Estimates for ideal, clean interfaces

estimated r2SCAN+rVV10 predicts that I4/mcm Nb5Si3(100) on Fm-3m ZrB12(100) has a work of separation W_sep of 4.84 J m⁻².

estimated r2SCAN+rVV10 predicts that R-3c LaCuO3(11-20) on Pnma SrRuO3(100) has a work of separation W_sep of 3.29 J m⁻².

estimated r2SCAN+rVV10 predicts that CuRhO2(01-12) covered by CaSe(100) has a work of separation W_sep of 1.14 J m⁻².

estimated r2SCAN+rVV10 predicts that RbO(011) covered by Hf2Te(100) (remark: this method failed a lab check: work of separation) has a work of separation W_sep of 0.29 J m⁻².

estimated r2SCAN+rVV10 gives Ir2P(111) covered by ThNi2(0001) a work of separation W_sep of 5.27 J m⁻².

estimated r2SCAN+rVV10 predicts that monoclinic BiVO4(11-1) covered by cubic La(100) (remark: this method failed a lab check: work of separation) has a work of separation W_sep of 2.84 J m⁻².

estimated r2SCAN+rVV10 predicts that Ba2ZnSb2(010) covered by Y4C5(110) (remark: this method failed a lab check: work of separation) has a work of separation W_sep of 0.87 J m⁻².

estimated r2SCAN+rVV10 gives CaMg2Bi2(0001) covered by CrB4(001) (remark: this method failed a lab check: work of separation) a work of separation W_sep of 1.6 J m⁻².